# Approximate values from a learned model for possibly hypothetical materials (not simulated directly)

Compound; Space group; Theory; Interband ε2 (0.75 eV)
AgCu4Y5; P-62m; ML-DFT-r2SCAN; 58
LaSi3; Pm-3m; ML-DFT-r2SCAN; 44.7
Ga2Au5Bi; Immm; ML-DFT-r2SCAN; 70
Rh2SnTaLa8Se8; P-6m2; ML-DFT-r2SCAN; 14.9